Estimates, from a fitted model

Columns: ML-estimated Poisson's ratio; ML-estimated volume per atom [Å^3]; ML-estimated thermal conductivity [W m⁻¹ K⁻¹]; ML-estimated bulk modulus B [gigapascals]; ML-estimated Debye temperature [kelvin]
Zr₇MoC₂N₆ is 0.25 12.0 15.8 244 587
Al₂GeO₅ is 0.26 10.7 8.5 155 723
Ba₂CS₄ [P2₁2₁2₁] is 0.32 26 1.03 31.9 199
MgNiIr₂ is 0.31 13.8 47.5 211 307
Hf₂Zr₃N₂F₃ is 0.27 13.8 7.8 164 396
Pd3Ni2 is 0.34 13.4 91 184 330
CaNiGe₂ is 0.29 18.2 24.2 83 331
Cr₄Nd₂Al₃C₃ is 0.22 14.2 9.4 125 460
F₂ is 0.27 15.2 2.33 4.01 157
TiAl₀.₀₁B₁.₉₆ is 0.11 8.6 106 249 1215
MnSi₄ is 0.19 13.4 10.6 142 734
EuCdO₂ is 0.29 15.1 3.28 112 320
Bi₂CaAl₂O₇ is 0.30 14.7 1.60 80 343
SmHgNi is 0.34 20 14.3 81 209
SrNa4SO6 is 0.27 13.5 1.63 51 404
LaNiB is 0.33 17.0 8.9 99 291